Within ML-r2SCAN, ZrMg14Zn [P-6m2] is found to have a density of 2.34 g/cm3.
C38H20Br4O2 [P-1] was studied in ML-r2SCAN+rVV10, where its density equals 1.90 g/cm3.
Within ML-r2SCAN, LuTi6Al9Fe2Ni3 [Amm2] is found to have a density of 5.25 g/cm3.
Ag3VPo2S2 [P42nm] was studied in ML-r2SCAN+rVV10, where its density equals 6.53 g/cm3.